A substitutional nickel impurity at the copper site in Cu2ZnSiSe2S2 (C2) was studied in an ML model of the study of a defect (r²SCAN, against HSE06's band edges) (remark: further charges may be stable), where its defect formation energy E_f (E_F at midgap, most favorable chemical potentials) equals 0.89 eV. Within ML-r²SCAN with HSE06 band edges, N on O's site in In2O(PO4) (P-1) (in the growth that favours it most) (remark: further charges may be stable) is found to have a ΔH_f (E_F = E_VBM + E_g/2) of 1.78 eV. A cesium antisite on the selenium site in Cs2CaPaSe4 (P2/m) (in the growth environment that most promotes this defect) was studied in ML-r²SCAN+rVV10 with HSE06 band edges (remark: further charges may be stable), where its ΔH_f (E_F = E_VBM + E_g/2) equals 2.57 eV. A substitutional tungsten impurity at the indium site in CsScIn2Br6 (P2_1/c) (in the growth environment that most promotes this defect) was studied in ML-r²SCAN+rVV10 with HSE06 band edges (remark: further charges may be stable), where its ΔH_f (E_F = E_VBM + E_g/2) equals 2.91 eV.